Estimates, from a fitted model

For each compound: ML-estimated band gap [eV]; ML-estimated melting point T_m [K]; ML-estimated bulk modulus [GPa]; ML-estimated elastic modulus [GPa]; ML-estimated rigidity modulus [GPa]
K₁₆Si₂PdO₁₄ is 2.17 1000 39.0 39 14
Sn₃SrCs₄S₉ is 2.79 1100 19.1 27 10
YTmSe3 is 1.76 1800 63 75 29
K0.6Rb0.4ReO4 is 4.43 840 20.9 28 11
sodium strontium orthoborate is 5.80 1500 73 90 35
Zn₀.₉₂Hg₀.₀₈Ga₂Te₄ (space group I4̄) is 1.61 1100 36.1 54 21
Er₂S₂IBr is 3.43 1600 26.1 38 15
MoCoIr₂O₇ is 1.04 1600 219 170 65